Surrogate-model predictions

[estimated r2SCAN+rVV10] hexagonal Tb (10-11)/β-DyH2 (111): work of separation = 1.61 J/m²
[estimated r2SCAN+rVV10] P4mm BaTiO3(110) on F-43m ScPdSb(110): work of separation = 1.6 J/m²
[estimated r2SCAN+rVV10] hexagonal Sc5Ge3 (10-10)/hexagonal Re (10-10): work of separation = 3.98 J/m²
[estimated r2SCAN+rVV10] P6/mmm ZrB2(10-11) on Pm-3n Cr3Si(111): work of separation = 4.1 J/m²
[estimated r2SCAN+rVV10] monoclinic TaSb2 (20-1)/tetragonal MnPd (001): work of separation = 2.59 J/m²
[estimated r2SCAN+rVV10] B2 ThTe (110)/tetragonal ZnF2 (110) (remark: this method failed a lab check: work of separation): work of separation = 1.43 J/m²
[estimated r2SCAN+rVV10] Pnma SrRuO3(010) on Pa-3 PtP2(100) (remark: this method failed a lab check: work of separation): work of separation = 2.35 J/m²
[estimated r2SCAN+rVV10] R-3m Sb(01-15) on Cmcm ZrSi(001): work of separation = 1.46 J/m²
[estimated r2SCAN+rVV10] monoclinic NbTe2 (20-1)/cubic InSb (110) (remark: this method failed a lab check: work of separation): work of separation = 0.3 J/m²
[estimated r2SCAN+rVV10] hexagonal WC (10-10)/TiAl3-type NbGa3 (001): work of separation = 3.62 J/m²
[estimated r2SCAN+rVV10] monoclinic MoTe2 (001)/α-Co2Si (100): work of separation = 1.78 J/m²
[estimated r2SCAN+rVV10] cubic RhSi (110)/cubic ZnSe (110) (remark: this method failed a lab check: work of separation): work of separation = 0.79 J/m²